## monoclinic RbCu3S2 [C2/m, no. 12]
ML-DFT-r2SCAN results
remark: without LO-TO splitting
highest phonon wavenumber at q = 0 (without LO–TO splitting): 312 cm⁻¹

## orthorhombic Cu2HgGeTe2Se2 [Fmm2, no. 42]
ML-r2SCAN+rVV10 results
remark: without LO-TO splitting
highest phonon wavenumber at q = 0 (without LO–TO splitting): 245 cm⁻¹

## trigonal La3Ta4Si7 [P-3m1, no. 164]
ML-DFT-r2SCAN results
remark: without LO-TO splitting
highest phonon wavenumber at q = 0 (without LO–TO splitting): 397 cm⁻¹

## hexagonal Fr2Na3Cr3Fe4Cl26 [P63, no. 173]
ML-r2SCAN+U results
remark: without LO-TO splitting
highest phonon wavenumber at q = 0 (without LO–TO splitting): 394 cm⁻¹

## orthorhombic CaZnScO4 [Imma, no. 74]
ML-PBEsol+U results
remark: without LO-TO splitting
highest phonon wavenumber at q = 0 (without LO–TO splitting): 608 cm⁻¹

## orthorhombic ZnIn2P2Te [Pmn21, no. 31]
ML-r2SCAN+rVV10 results
remark: without LO-TO splitting
highest phonon wavenumber at q = 0 (without LO–TO splitting): 336 cm⁻¹

## BaCa5S6 [C2/m]
ML-r2SCAN+rVV10 results
remark: without LO-TO splitting
highest phonon wavenumber at q = 0 (without LO–TO splitting): 299 cm⁻¹

## orthorhombic Ca2ScFe2AlO7 [Ima2, no. 46]
ML-r2SCAN+U results
remark: without LO-TO splitting
highest phonon wavenumber at q = 0 (without LO–TO splitting): 803 cm⁻¹

## orthorhombic Sc2Ni2Cu [Immm, no. 71]
ML-DFT-r2SCAN results
remark: without LO-TO splitting
highest phonon wavenumber at q = 0 (without LO–TO splitting): 263 cm⁻¹

## monoclinic KNaMg3O4 [Cm, no. 8]
ML-r2SCAN0 results
remark: without LO-TO splitting
highest phonon wavenumber at q = 0 (without LO–TO splitting): 690 cm⁻¹

## Li2YInCO2 [R3m]
ML-DFT-r2SCAN results
remark: without LO-TO splitting
highest phonon wavenumber at q = 0 (without LO–TO splitting): 695 cm⁻¹

## rhombohedral BaCaBiSbO6 [R3, no. 146]
ML-DFT-r2SCAN results
remark: without LO-TO splitting
highest phonon wavenumber at q = 0 (without LO–TO splitting): 681 cm⁻¹

## orthorhombic MnNbSiSbO8 [Cmmm, no. 65]
ML-r2SCAN+U results
remark: without LO-TO splitting
highest phonon wavenumber at q = 0 (without LO–TO splitting): 875 cm⁻¹

## Sr5Te3O14 [Cmce]
ML-DFT-r2SCAN results
remark: without LO-TO splitting
highest phonon wavenumber at q = 0 (without LO–TO splitting): 819 cm⁻¹

## triclinic ordered Mg0.5Zn0.5GaRhO4 [P1, no. 1]
ML-DFT-r2SCAN results
remark: without LO-TO splitting
highest phonon wavenumber at q = 0 (without LO–TO splitting): 673 cm⁻¹

## Mg3BN3 [P4/mmm]
ML-DFT-r2SCAN results
remark: without LO-TO splitting
highest phonon wavenumber at q = 0 (without LO–TO splitting): 1784 cm⁻¹

## orthorhombic BaNb2O6 [Pbam, no. 55]
ML-r2SCANh results
remark: without LO-TO splitting
highest phonon wavenumber at q = 0 (without LO–TO splitting): 879 cm⁻¹

## CrSn3MoO12 [Pbcn]
ML-DFT-r2SCAN results
remark: without LO-TO splitting
highest phonon wavenumber at q = 0 (without LO–TO splitting): 952 cm⁻¹

## orthorhombic HoTlO3 [Pnma, no. 62]
ML-DFT-r2SCAN results
remark: without LO-TO splitting
highest phonon wavenumber at q = 0 (without LO–TO splitting): 581 cm⁻¹

## hexagonal ordered Mg0.6Cd0.4O [P63/mmc, no. 194]
ML-DFT-r2SCAN results
remark: without LO-TO splitting
highest phonon wavenumber at q = 0 (without LO–TO splitting): 633 cm⁻¹

## orthorhombic Na2AgPS4 [Pmn21, no. 31]
ML-r2SCAN+rVV10 results
remark: without LO-TO splitting
highest phonon wavenumber at q = 0 (without LO–TO splitting): 545 cm⁻¹

## rhombohedral Y2Zn2Se [R-3m, no. 166]
ML-DFT-r2SCAN results
remark: without LO-TO splitting
highest phonon wavenumber at q = 0 (without LO–TO splitting): 230 cm⁻¹

## monoclinic YCuFeO4 [P2/m, no. 10]
ML-r2SCAN+U results
remark: without LO-TO splitting
highest phonon wavenumber at q = 0 (without LO–TO splitting): 661 cm⁻¹

## Cs4TbEr3Mg4Te12 [P-42m]
ML-r2SCAN+rVV10 results
remark: without LO-TO splitting
highest phonon wavenumber at q = 0 (without LO–TO splitting): 276 cm⁻¹

## orthorhombic MgCuO2 [Cmcm, no. 63]
ML-r2SCAN+U results
remark: without LO-TO splitting
highest phonon wavenumber at q = 0 (without LO–TO splitting): 605 cm⁻¹

## rhombohedral GaGeS [R-3m, no. 166]
ML-r2SCAN+rVV10 results
remark: without LO-TO splitting
highest phonon wavenumber at q = 0 (without LO–TO splitting): 348 cm⁻¹

## trigonal GaGeSiP [P3m1, no. 156]
ML-r2SCAN+rVV10 results
remark: without LO-TO splitting
highest phonon wavenumber at q = 0 (without LO–TO splitting): 447 cm⁻¹

## Gd2Ge2O7 [P42/mnm]
ML-r2SCAN+U results
remark: without LO-TO splitting
highest phonon wavenumber at q = 0 (without LO–TO splitting): 840 cm⁻¹

## orthorhombic BeGa2Se2S2 [Cccm, no. 66]
ML-r2SCAN+rVV10 results
remark: without LO-TO splitting
highest phonon wavenumber at q = 0 (without LO–TO splitting): 590 cm⁻¹

## B4TeC2Se [R3]
ML-DFT-r2SCAN results
remark: without LO-TO splitting
highest phonon wavenumber at q = 0 (without LO–TO splitting): 1098 cm⁻¹

## monoclinic SrW2O6 [C2/m, no. 12]
ML-r2SCAN+U results
remark: without LO-TO splitting
highest phonon wavenumber at q = 0 (without LO–TO splitting): 777 cm⁻¹

## tetragonal CaSmCuS3Cl [P4/nmm, no. 129]
ML-DFT-r2SCAN results
remark: without LO-TO splitting
highest phonon wavenumber at q = 0 (without LO–TO splitting): 358 cm⁻¹